Estimated by a model fitted to DFT

silicon, Li_i interstitial beside S on the Si site | ML-HSE06 | binding energy for S_Si(0) + Li_i(+1) → S_Si–Li_i(+1): 0.69 eV
α-quartz SiO2, single As atom replacing O adjacent to a single P atom replacing Si | surrogate HSE06 (remark: shallow levels aren't counted) | +1/0 charge-state transition energy above the VBM: 2.36 eV
corundum (Al2O3), nearest-neighbor pair of a vacant oxygen site and a Fe_Al substitution | ML-predicted HSE06 (remark: shallow levels aren't counted) | 0/-1 thermodynamic level below the CBM: 3.34 eV
TiO2 (space group I41/amd), Ta_i^+5, anatase | ML-HSE06 | kinetic barrier to long-range diffusion: 2.24 eV
4H-SiC, As_C with a neighbouring V_C carrying total charge 0 | surrogate r2SCAN | migration barrier: 4.34 eV
diamond (C), complex formed by the vanadium interstitial and the cobalt interstitial | ML-DFT-HSE06 | E_b (Co_i⁺¹ + vanadium_i⁰ → (Co_i-vanadium_i)⁺¹, positive = bound): 1.81 eV
Cu (space group Fm-3m), Hf(Cu) diffusing via V(Cu), fcc | ML-predicted r2SCAN | rate-limiting migration barrier: 0.85 eV
monoclinic HfO2 (space group P21/c), Na on Hf's site next to Sr on Hf's site | ML-predicted HSE06 (remark: shallow levels aren't counted) | -3/-5 charge-state transition energy above the VBM: 2.54 eV
wurtzite AlN, extra Cr atom between lattice sites with Sn at a site normally held by Al as its nearest neighbour | surrogate HSE06 (remark: shallow levels aren't counted) | 0/-1 thermodynamic level (from VBM): 4.48 eV
MgO (space group Fm-3m), nearest-neighbor pair of interstitial copper and gallium substituting for oxygen | estimated HSE06 (remark: shallow levels aren't counted) | transition level above valence band (+3/+2): 2.06 eV
GaP (space group F-43m), Cd migration by the interstitial mechanism, zinc-blende, charge +2 | ML-predicted r2SCAN | hopping barrier for long-range diffusion: 0.68 eV
wurtzite GaN, nearest-neighbour configuration of substitutional Li on the Ga site and Y substituting for Ga | surrogate HSE06 (remark: shallow levels aren't counted) | -1/-2 level, VBM-referenced: 1.25 eV
zinc-blende GaAs, +2 state of interstitial Ta | ML-predicted HSE06 | migration barrier: 1.96 eV
A-type La2O3, C_La-Zn_La complex | surrogate HSE06 (remark: shallow levels aren't counted) | transition level above valence band (+1/0): 1.01 eV
zinc-blende BAs, N_i defect directly beside Si on the As sublattice | ML-HSE06 (remark: shallow levels aren't counted) | location of ε(-1/-2) above the valence band edge: 1.49 eV
bulk 2H-MoS2, nearest-neighbor pair of a Na_i interstitial and an extra, interstitial H atom | ML-HSE06 | binding energy of the neutral pair: 1.08 eV
CdTe, interstitial N atom carrying total charge +1, zinc-blende | estimated r2SCAN | migration energy: 0.83 eV
cuprite Cu2O, S_O-Sr_Cu pair | surrogate HSE06 (remark: shallow levels aren't counted) | CBM-referenced depth of ε(+1/-1): 0.22 eV
C-type Sc2O3, Ag replacing a Sc atom paired with a N interstitial | estimated HSE06 | pair binding energy (Ag_Sc(+1) + N_i(+2) → Ag_Sc–N_i(+3)): 0.99 eV
CaF2 (space group Fm-3m), single H interstitial paired with interstitial Cr at nearest-neighbour distance | surrogate HSE06 | neutral complex dissociation energy: 2.02 eV
monoclinic ZrO2, Cu_i-O_i pair | surrogate HSE06 (remark: shallow levels aren't counted) | +2/0 level relative to the VBM: 1.95 eV
HfZrO4 (space group Pc), Na_Hf-S_O complex, an ordered alloy | ML-HSE06 (remark: shallow levels aren't counted) | position of the -1/-3 level above the VBM: 2.85 eV
zinc-blende GaSb, complex of Ca on the Ga site and Zn substituting for Ga | surrogate HSE06 (remark: shallow levels aren't counted) | E(-1/-2) − E_VBM: 0.21 eV
bixbyite In2O3, -3 state of Lu(In) diffusing via V(In) | surrogate r2SCAN | energy barrier for diffusion (excluding formation): 2.51 eV